Output of a DFT surrogate.

Q: What does ML-r2SCAN+rVV10 give for the ordered Mg0.8Hg0.2Se (001) surface (I-4m2, #119)?
A: The surface energy is 0.48 J/m2.

Task: estimate the ML-r2SCAN result for the ordered K0.5Rb0.5SeO3F (100) surface (P4/m, #83).
Answer: surface energy 0.15 J/m2